Approximate values from a learned model for real and hypothetical materials:

Task: estimate the ML-r2SCAN meta-GGA result for KClF4 (I4/mcm).
Answer: hole effective mass 21 m₀

Task: estimate the ML-r2SCAN meta-GGA result for Cs2NpTa3O12 (P2).
Answer: hole effective mass 4 m₀

Task: estimate the ML-r2SCAN meta-GGA result for Ba5OS4 (R-3m).
Answer: hole effective mass 1.3 m₀

Q: What does ML-r2SCAN+U give for BiMnF6 (P21/c)?
A: The hole effective mass is 2.7 m₀.

Task: estimate the ML-r2SCAN meta-GGA result for KH2VO3S (Cm).
Answer: hole effective mass 4 m₀

Task: estimate the ML-r2SCAN meta-GGA result for Na3Li3BeS4 (P63mc).
Answer: hole effective mass 1.6 m₀

Task: estimate the ML-r2SCAN meta-GGA result for LaWBO6 (P21).
Answer: hole effective mass 4 m₀

Task: estimate the ML-r2SCAN+rVV10 result for C5H10F2N2 (C2/c).
Answer: hole effective mass 6 m₀

Task: estimate the ML-r2SCAN meta-GGA result for BaY2CdS5 (I4/mcm).
Answer: hole effective mass 0.9 m₀

Q: What does ML-r2SCAN meta-GGA give for Bi2TeS4 (Pnma)?
A: The hole effective mass is 1.1 m₀.

Task: estimate the ML-r2SCAN+rVV10 result for CsRbGa2Br8 (R-3).
Answer: hole effective mass 8 m₀

Q: What does ML-r2SCAN+rVV10 give for Cs2Li2CePBr11 (P-3m1)?
A: The hole effective mass is 5 m₀.

Q: What does ML-r2SCAN+U give for Sr2ZnCoO4 (P21/m)?
A: The hole effective mass is 5 m₀.

Q: What does ML-r2SCAN+U give for K3Ca2UO6 (C2/m)?
A: The hole effective mass is 48 m₀.

Task: estimate the ML-r2SCAN+rVV10 result for C15H18INO (P-1).
Answer: hole effective mass 9 m₀

Task: estimate the ML-r2SCAN+rVV10, averaged at 300 K result for Ba2Al2HSe5 (P21).
Answer: average hole effective mass 3.0 m₀